Surrogate-model predictions

ZnS (F-43m), W migration by the interstitial mechanism, zinc-blende, charge 0 by ML-predicted DFT-HSE06 -> migration barrier 1.24 eV
orthorhombic disilicon dinitride oxide, diffusion of interstitial boron, net charge 0 by surrogate DFT-r2SCAN -> migration barrier 2.06 eV